Crystal & Symmetry & Theory & Effective mass of electrons [m_e] \\
\hline
triclinic PF3 & No. 1 & ML-r2SCAN+rVV10 & 1.97 \\